Read every value below as a machine-learned estimate of what the stated method would give, not as a calculation or measurement. Some random noise has been added.

In this work, the work of separation (relaxed, with the impurity staying on whichever surface gives the lower energy) for the Mo(110)/Pd-ended delafossite-type PdCoO2(0001) boundary decorated with Cl at a coverage of 0.90 ML (remark: this method has passed no lab check, and failed one on pairs that react) at the surrogate r2SCAN+rVV10 level is 2.28 J/m².
The value we adopt for the surrogate r2SCAN relaxed separation work of the Ir(111)/α-silicon nitride-type Si3N4(0001) interface with B at an areal density of 1.9 nm^-2 (remark: not checked against measurements) is about 1.8 J/m2.
The surrogate HSE06 result for the interstitial detachment energy (cost of moving the added interstitial far from the cluster, all species neutral) of the complex formed when interstitial Hf joins the Se2V cluster in silicon is about 2.9 eV.
For Co(0001) bonded to rhombohedral oxyfluoride-type YOF(0001) with Cl impurities at 5.4e14 cm⁻² in between (remark: not checked against measurements), surrogate r2SCAN gives the relaxed adhesion energy (work per area to split the interface, minimized over which surface keeps the impurity) as 0.07 J/m².
For Mo(110) deposited over 8.9e14 atoms/cm² of S on Sr-ended orthorhombic perovskite-type SrZrO3(101) (remark: not checked against measurements), the work of adhesion (energy per area to part the interface into relaxed surfaces, leaving the impurity where the energy is lower) expected from surrogate r2SCAN is about 0.59 J/m2.
The pair stabilization energy (energy saved by combining two neutral defects into a neutral complex) obtained with surrogate HSE06 for a substitutional Co atom and Ti at an interstitial site on neighbouring sites in silicon is 2.59 eV.
Next is Ru substituting for Te and one Ni atom in place of a host Te atom in adjacent positions in the monolayer MoTe2 lattice (remark: all defects neutral), where surrogate HSE06 puts the defect-pair binding energy at about 1.2 eV.
The entry for Ti(0001) on HfC(001) (rock salt structure) with 12.1 P atoms per square nanometre between them (remark: this method has passed no lab check, and failed one on pairs that react) records the surrogate r2SCAN+rVV10 relaxed adhesion energy (work per area to split the interface, minimized over which surface keeps the impurity) as 1.97 J/m2.
Going by surrogate HSE06, the interstitial trapping energy (energy before capture minus energy after, neutral charge states throughout) for Zn at an interstitial site attached to a vacancy whose nearest neighbours include three B in Si should be 4.0 eV.
For Be on the Si sublattice at an interface site in the Fe3Si (D03)/Si(111) stack (remark: an idealized interface), we find the surrogate r2SCAN minimum segregation energy (interface minus semiconductor interior, at the most favourable site) to be -1.80 eV.
If surrogate HSE06 is used for substitutional Ca immediately neighbouring the B_i defect in Si, the resulting defect binding energy (pair and separate parts all uncharged, positive means bound) is about 2.98 eV.
For the relaxed separation work (lower of the values for leaving the impurity on the film or on the substrate) for a film of Cu(111) on Pd2Si(0001) (Fe2P structure) with Ti at 13.8 atoms per nm² at the interface (remark: not checked against measurements), the surrogate r2SCAN value is about 3.4 J/m².
With exchange and correlation described by surrogate r2SCAN, the segregation energy (energy change on moving the dopant from inside the semiconductor to its most stable interface site) for a single H interstitial placed at the PdCoO2 (delafossite)-on-Si(111) interface (remark: an idealized interface) is -1.17 eV.
With the surrogate r2SCAN functional, the relaxed separation energy per unit area for scheelite-type SrMoO4(001) covered first with 3.4 Mg atoms per square nanometre and then with Pt(111) (remark: not checked against measurements) works out to 1.0 J/m².
Based on surrogate HSE06, the binding energy (separated minus paired, all defects neutral) for the 1NN complex of the Ti interstitial with Si substituting for O in cuprite Cu2O is estimated at about 1.8 eV.
